Surrogate-model predictions

Task: estimate the ML-predicted r2SCAN+rVV10 result for I41md NbAs(103)/I4/mmm Y2BiO2(101).
Answer: interfacial work of separation 0.97 J m-2

Q: What does ML-predicted r2SCAN+rVV10 give for Fd-3m MgSc2S4(110)/Pnma Ca2Ge(011)?
A: The interfacial work of separation is 1.49 J m-2.

Q: What does ML-predicted r2SCAN+rVV10 give for Fm-3m Rh2P(110)/Pm-3m VIr3(110)?
A: The interfacial work of separation is 4.63 J m-2.

Task: estimate the ML-predicted r2SCAN+rVV10 result for P42/mnm TaO2(100) on Pm-3m BaMoO3(100).
Answer: interfacial work of separation 1.5 J m-2